Estimates for ideal, clean interfaces

- tetragonal MgSb2O6 (001) on top of orthorhombic Cs2S (100): ML-estimated r2SCAN+rVV10 work of separation (WoS) 0.8 J/m²